Predictions of a model fitted to DFT for materials that may not exist (not calculations)

Formula, Symmetry, Functional, "ωLO,max [cm⁻¹]"
Te4 Tm2 Zn1, Pnma, ML-r²SCAN, 196
Br37 Hg14 Na1 Rb7 Tl1, P21/c, ML-r2SCAN+rVV10 and r2SCAN, 228
Ga1 O6 Rh1 Sr3, R-3c, ML-r²SCAN, 642
Al2 As6 Ga3 In1, P-4m2, ML-r2SCAN and r2SCAN+rVV10, 380
CuGa4O7, Cmcm, ML-r2SCAN and HSE06, 787
Hf1 Mo1 O8 W1, P3m1, ML-r2SCAN+rVV10 and r2SCAN, 1049
Cl1 O4 P1 W1, P-4, ML-r2SCAN+U and HSE06, 1197
B1 Se3 Tl1, Cc, ML-r²SCAN, 656
K1 Sc1 Se2, R-3m, ML-r²SCAN, 289
B1 Lu3 Nb3 O22 Sr6 V1, C2/c, ML-r²SCAN, 1091
Ba9Ta2Nb4Ni3O27, Aea2, ML-r2SCAN+U and HSE06, 842
Ga2 O9 V4, P-3c1, ML-r²SCAN, 710